Q: What does an ML model of a dielectric-dependent hybrid + spin-orbit coupling give for Ba0.5Pb0.5TiO3/Sr0.5Pb0.5Sn0.75Ge0.25O3 on KTaO3(001) (remark: this method failed a lab check)?
A: The electron barrier from the first layer into the second is 0.09 eV.

Q: What does an ML model of a dielectric-dependent hybrid + spin-orbit coupling give for the CaxPb1−xZrO3 (x = 0.5)/KxAg1−xSbO3 (x = 0.5) heterojunction, coherently strained to (001)-oriented KTa0.5Sb0.5O3 (remark: this method failed a lab check)?
A: The electron barrier from the first layer into the second is -3.64 eV.

Task: estimate the ML model of a dielectric-dependent hybrid + spin-orbit coupling result for the PbTiO3/PbSnxTi1−xO3 (x = 0.5) heterojunction, coherently strained to (001)-oriented Ba0.5Pb0.5TiO3 (remark: this method failed a lab check).
Answer: electron barrier from the first layer into the second 0.56 eV

Q: What does an ML model of a dielectric-dependent hybrid + spin-orbit coupling give for the LaLuO3/BiInxY1−xO3 (x = 0.5) heterojunction, coherently strained to (001)-oriented Ba0.5Pb0.5TiO3 (remark: this method failed a lab check)?
A: The electron barrier from the first layer into the second is -2.41 eV.